Estimates, from a fitted model

Columns: ML-estimated band gap [eV]; ML-estimated bulk modulus [GPa]
LaN5Ge3 | 3.14 144
ZnS0.86Se0.14 | 3.30 75
SiAg2Se3 (space group Cmc21) | 1.90 47.3
Cl6LaLiRb2 | 7.11 20.6
Rh0.35Cu0.65O2 | 0.63 116
orthorhombic Rb0.3Cs1.7HgSe2H4O2 (space group Cccm, No. 66) | 2.37 16.5
LiNSiTe | 2.78 52
hexagonal Cd0.24Zn0.5S0.76Se0.5 (space group P6_3mc, No. 186) | 2.30 60
Cd3I10K2Pd | 1.97 12.9
MnFe0.04Cr1.96O4 | 2.70 196
Sn0.1Si0.9Se2 | 2.05 17.1
cubic In0.03Ga0.97N (space group F-43m, No. 216) | 3.06 193
Fe2Si3 | 0.57 177
rhombohedral CuGa0.6Cr0.4O2 (space group R-3m, No. 166) | 2.86 173
Cu0.2Ag0.8GaTe2 | 1.26 42.6
Br3CsI4W3 | 2.05 13.6